Predictions of a model fitted to DFT for real and hypothetical materials (not first-principles results):

formula  symmetry  method  shear modulus μ [GPa]
orthorhombic Sc2CoCuGa4  Amm2  ML-r2SCAN  64
NaY2Ni2AgF12  P21  ML-r²SCAN+U  28.5
cubic Ti3Be2PdC  F-43m  ML-r2SCAN  102
Y3Co3Si3W5S18O12  Cc  ML-r2SCAN  24.1
ThCr2Si2-type ScCo2Si2  -  ML-r2SCAN  107
cubic Mo12Fe12C5  F-43m  ML-PBEsol  137
cubic ordered AlAs0.875P0.125  F-43m  ML-r²SCAN+rVV10  45.4
orthorhombic Sr2Y3Sc4Ni3Ge5  Immm  ML-r2SCAN  42.9